A machine-learned model estimated all of the following values to approximate the stated functional; they are not calculations or measurements. Some random noise has been added.

The ML-estimated DFT (r2SCAN) relaxed work of separation (impurity left on the energetically preferred surface) for a layer of Bi(0001) on a substrate of Sc-ended ScB$_2$(0001) with 9.9 atoms of hydrogen per square nanometre sandwiched between them (remark: not checked against measurements) is 0.4 J/m².
Modelling C-ended Ti$_3$AlC(111) covered first with 6.7e14 hydrogen atoms per square centimetre and then with Ta(110) (remark: this method has passed no lab check, and failed one on pairs that react) with ML-estimated r2SCAN+rVV10, one finds that the relaxed adhesion energy (work per area to split the interface, minimized over which surface keeps the impurity) is 4.47 J/m².
We report the ML-estimated DFT (r2SCAN) relaxed separation work for the Au(111)-on-Ta-ended Ta$_2$N(0001) interface carrying nitrogen impurities at 1.1e15 cm⁻² (remark: not checked against measurements) as 0.6 J/m².
Within the ML-estimated r2SCAN+rVV10 approximation, the separation energy per unit area (after relaxation, impurity kept on the side that minimizes the energy) for the Ru(0001)/YVO$_4$(100) stack with boron at an areal density of 2.2 nm^-2 between the layers (remark: this method failed a lab check: a work of adhesion's change between two substrates) takes the value about 1.2 J/m².
ML-estimated DFT (r2SCAN) puts the relaxed interfacial work of separation for the Ag(111)/baddeleyite-type ZrO$_2$($\bar{1}$11) interface with aluminum at 12.0 atoms per nm² (remark: not checked against measurements) at about 0.68 J/m².
Applied to the Ce(111)/C54-type TiSi$_2$(111) interface with boron at a coverage of 1 ML (remark: this method has passed no lab check, and failed one on pairs that react), ML-estimated r2SCAN+rVV10 gives the relaxed work of separation (cost per unit area of detaching the film, with the impurity on the more favourable face) as 2.88 J/m².
Result for an overlayer of Au(001) on IrO$_2$(101) with oxygen at 0.42 monolayer coverage at the buried interface (remark: not checked against measurements), ML-estimated DFT (r2SCAN) level, film-substrate work of separation (including relaxation, with the impurity remaining on the surface where it is more stable): 1.19 J/m².
